Surrogate-model predictions

At the surrogate r2SCAN+rVV10 level, Ama2 Sr2SnS4(100) on R-3c NdAlO3(10-14) shows an ideal work of separation (W_sep) of 0.66 J m⁻².

At the surrogate r2SCAN+rVV10 level, rhombohedral perovskite cesium germanium iodide (11-20) with a cubic cadmium selenide (110) overlayer shows an ideal work of separation (W_sep) of 0.3 J m⁻².

At the surrogate r2SCAN+rVV10 level, cubic ceria (111) with a tetragonal zirconium dihydride (101) overlayer (remark: this method failed a lab check: work of separation) shows an ideal work of separation (W_sep) of 1.74 J m⁻².

According to surrogate r2SCAN+rVV10, α-SrTa2O6 (001) with a cubic cadmium telluride (110) overlayer has an ideal work of separation (W_sep) of 0.4 J m⁻².

According to surrogate r2SCAN+rVV10, tetragonal magnesium silicon arsenide (001) with a hexagonal nickel antimonide (10-11) overlayer (remark: this method failed a lab check: work of separation) has an ideal work of separation (W_sep) of 1.82 J m⁻².

According to surrogate r2SCAN+rVV10, cubic ScPdSb (100) with a marcasite-type nickel diantimonide (101) overlayer (remark: this method failed a lab check: work of separation) has an ideal work of separation (W_sep) of 1.74 J m⁻².

At the surrogate r2SCAN+rVV10 level, hexagonal Al5C3N (0001) with a tetragonal yttrium phosphate (100) overlayer shows an ideal work of separation (W_sep) of 0.98 J m⁻².

At the surrogate r2SCAN+rVV10 level, tetragonal titanium diantimonide (101) with a tetragonal tungsten disilicide (101) overlayer shows an ideal work of separation (W_sep) of 2.1 J m⁻².

At the surrogate r2SCAN+rVV10 level, cubic Laves phase LuIr2 (110) with a cubic hafnium nitride (100) overlayer shows an ideal work of separation (W_sep) of 3.68 J m⁻².

At the surrogate r2SCAN+rVV10 level, P4/mmm TiAl(110) on Pnnm FeP2(101) (remark: this method failed a lab check: work of separation) shows an ideal work of separation (W_sep) of 3.97 J m⁻².

According to surrogate r2SCAN+rVV10, cubic lanthanum dihydride (111) with a CrSi2-type tantalum digermanide (10-11) overlayer has an ideal work of separation (W_sep) of 2.21 J m⁻².

At the surrogate r2SCAN+rVV10 level, Pm-3m TmAu(110) on Pm-3m TaIr3(111) shows an ideal work of separation (W_sep) of 3.7 J m⁻².